# Surrogate-model predictions for materials that may not exist (not simulated directly)

Compound & Functional & Remark & Work of separation W_sep [J m⁻²] \\
\hline
bilayer Na2IF(H2O) & ML-r²SCAN+rVV10 & this method failed a lab check & 0.428 \\
two-layer AuBr & ML-r²SCAN+rVV10 & this method failed a lab check & 0.255 \\
two-layer As₂S₃ & ML-r²SCAN+rVV10 & this method failed a lab check & 0.261 \\
two-layer IrBrCl₄ & ML-r²SCAN+rVV10 & this method failed a lab check & 0.227 \\
two-layer Ca₂CuO₂Br₂ & ML-r²SCAN+rVV10 & this method failed a lab check & 0.274 \\
two-layer NbCrS₄ & ML-r²SCAN+rVV10 & this method failed a lab check & 0.339 \\
two-layer Ti₂SbTe₂ & ML-r²SCAN+rVV10 & this method failed a lab check & 0.382 \\
two-layer Bi₃Se₄ & ML-r²SCAN+rVV10 & this method failed a lab check & 0.315 \\